Estimated by a model fitted to DFT

Crystal; Theory; Remark; Work of separation [J/m²]
P6_3/mmc nickel arsenide (10-10)/Fm-3m barium fluoride (110) junction; surrogate r2SCAN+rVV10; this method failed a lab check: work of separation; 0.3
P-3m1 Sb2Te(0001)/P6_3/mmc gallium(II) sulfide (0001) junction; surrogate r2SCAN+rVV10; this method failed a lab check: work of separation; 0.2
R-3m KDyS2(10-14) on I-42d CuBSe2(110); surrogate r2SCAN+rVV10; -; 0.4
Fm-3m holmium monosulfide (100)/C2/m cobalt monogermanide (110) junction; surrogate r2SCAN+rVV10; -; 1.9
Pm-3m TbHg(110) on Fm-3m K2Pt(111); surrogate r2SCAN+rVV10; this method failed a lab check: work of separation; 1.1
Aem2 Ta3S2(010)/P4_2/mnm tantalum dioxide (100) junction; surrogate r2SCAN+rVV10; -; 0.5
P6_3/mcm Zr5Si3(10-10)/Fm-3m lithium bromide (110) junction; surrogate r2SCAN+rVV10; this method failed a lab check: work of separation; 0.9
P6_3/mmc cadmium(0001)/P6/mmm BaAg5(0001) junction; surrogate r2SCAN+rVV10; -; 1.6
P4/mmm CoPt(001) on R-3m RbSmO2(10-14); surrogate r2SCAN+rVV10; this method failed a lab check: work of separation; 1.2
P6_3/mmc titanium(10-11)/P2_1/m tantalum trisulfide (10-2) junction; surrogate r2SCAN+rVV10; -; 3.6
R-3m LiRhO2(0001)/Pnnm iron diarsenide (001) junction; surrogate r2SCAN+rVV10; -; 1.1
I4/mmm bismuth oxytelluride (103)/Cmcm strontium pyrotantalate (010) junction; surrogate r2SCAN+rVV10; -; 0.6
Pna2_1 zinc chloride (110)/I4_1/amd zirconium silicate (100) junction; surrogate r2SCAN+rVV10; -; 0.7
P6_3mc Ru7B3(0001)/R-3 antimony triiodide (0001) junction; surrogate r2SCAN+rVV10; this method failed a lab check: work of separation; 1.5
C2/m Ni3Sn4(100)/I4_1md niobium phosphide (001) junction; surrogate r2SCAN+rVV10; -; 3.8
Pm-3m YPd3(111) on I4/mmm VNi3(112); surrogate r2SCAN+rVV10; -; 3.8
Immm V3B4(110)/C2/m bismuth disulfide (10-1) junction; surrogate r2SCAN+rVV10; this method failed a lab check: work of separation; 2.3
P4_2/mnm iridium oxide (110)/P4/nmm calcium hydride chloride (001) junction; surrogate r2SCAN+rVV10; this method failed a lab check: work of separation; 0.6
Zn(0001) on ScPO4(100) (zircon structure); surrogate r2SCAN+rVV10; this method failed a lab check: a work of adhesion's change between two substrates; 0.5
Fm-3m magnesium silicide (110)/I-42d silver gallium telluride (110) junction; surrogate r2SCAN+rVV10; -; 1.4
I4/mcm V5Si3(100) on Fm-3m Co(100); surrogate r2SCAN+rVV10; -; 4.6
Im-3m cesium(100)/Immm V3B4(001) junction; surrogate r2SCAN+rVV10; -; 0.5
Pnma ZrPtGe(001) on P63/mmc WB2(0001); surrogate r2SCAN+rVV10; -; 4.6
I4/mmm VNi3(101)/Fm-3m potassium bromide (110) junction; surrogate r2SCAN+rVV10; this method failed a lab check: work of separation; 0.6